Machine-learning estimates, not calculations

crystal & theory & remark & work of separation (WoS) [J/m²] \\
\hline
Pmmn Cu3Al(100) on R-3m Bi4Te3(10-14) & surrogate r2SCAN+rVV10 & this method failed a lab check: work of separation & 1.3 \\
Pt$_{2}$Ge(10$\bar{1}$0) grown on CoPt(100) & surrogate r2SCAN+rVV10 & - & 3.6 \\